Properties predicted by machine learning (not calculations):

amorphous Ge₀.₄Se₀.₃₄Te₀.₁₇Si₀.₀₉ by an ML model of a learned potential => density 4.6 g/cm3
amorphous Si86Ti14 oxynitride with 22% N by an ML model of a learned potential => density 2.6 g/cm3
amorphous As₀.₅₁Te₀.₄₉ by an ML model of a learned potential => density 5.3 g/cm3
amorphous Te₀.₇₁Si₀.₁₉Se₀.₁ by an ML model of a learned potential => density 4.7 g/cm3
amorphous aluminum scandium oxynitride (Sc/(Al+Sc) = 0.11, N/(N+O) = 0.32) by an ML model of a learned potential => density 3.1 g/cm3
amorphous Si₀.₅₂Y₀.₄₃Sr₀.₀₅O₁.₇₄ by an ML model of a learned potential => density 3.7 g/cm3
amorphous S₀.₅₂Si₀.₂₃Se₀.₁₃Ga₀.₁₂ by an ML model of a learned potential => density 2.4 g/cm3
amorphous lanthanum gallium oxynitride (Ga/(La+Ga) = 0.42, N/(N+O) = 0.24) by an ML model of a learned potential => density 5.5 g/cm3